Sb2Te3 (C2/m, No. 12), point defect O(i) / ML-r2SCAN+rVV10, against HSE06's band edges / ionisation energy of the defect's deepest level with respect to the closer band edge 0.149 eV
La3TaO7 (Cmcm), Ni on Ta's site / ML-r2SCAN, against HSE06's band edges / ionisation energy of the defect's deepest level with respect to the closer band edge 1.41 eV
ZrW2O8 (P-1, No. 2), point defect F(i) / ML-r2SCAN, against HSE06's band edges / ionisation energy of the defect's deepest level with respect to the closer band edge 1.77 eV
Zn2SiO4 phase II, point defect Co(Si) / ML-r2SCAN, against HSE06's band edges / ionisation energy of the defect's deepest level with respect to the closer band edge 2.29 eV
GaTaO4 (Pnc2), Cr on Ga's site / ML-r2SCAN, against HSE06's band edges / ionisation energy of the defect's deepest level with respect to the closer band edge 1.80 eV
CaO (Fm-3m, No. 225), point defect Li(i) / ML-r2SCAN, against HSE06's band edges / ionisation energy of the defect's deepest level with respect to the closer band edge 0.403 eV
YSc3O6 (P21/m, No. 11), point defect Zn(Sc) / ML-r2SCAN, against HSE06's band edges / ionisation energy of the defect's deepest level with respect to the closer band edge 0.83 eV
MoN2 (P-6m2, No. 187), point defect Au(Mo) / ML-r2SCAN, against HSE06's band edges / ionisation energy of the defect's deepest level with respect to the closer band edge 0.52 eV
K2Au2TiTe4 (C222, No. 21), point defect Co(i) / ML-r2SCAN+rVV10, against HSE06's band edges / ionisation energy of the defect's deepest level with respect to the closer band edge 0.415 eV
BaGe2S3 (P21/m), interstitial N / ML-r2SCAN+rVV10, against HSE06's band edges / ionisation energy of the defect's deepest level with respect to the closer band edge 0.90 eV
Ba3Y2O6 (I4/mmm, No. 139), point defect Cl(i) / ML-r2SCAN, against HSE06's band edges / ionisation energy of the defect's deepest level with respect to the closer band edge 1.03 eV
PbZrO4 (P2/c, No. 13), point defect P(i) / ML-r2SCAN+rVV10, against HSE06's band edges / ionisation energy of the defect's deepest level with respect to the closer band edge 1.09 eV